According to ML-r²SCAN+rVV10, Ga2Si3Bi2 (#58) has a tensile modulus of 57 GPa.

At the ML-r2SCAN level, Ba3MgZn3Fe2O15 (Cc) shows a tensile modulus of 90 GPa.

According to ML-r2SCAN, yttrium cobalt germanide (Y2CoGe2) (#12) has a tensile modulus of 156 GPa.

At the ML-r2SCAN level, the Ba-Au-Sn compound Ba2Au2Sn (#71) shows a tensile modulus of 50 GPa.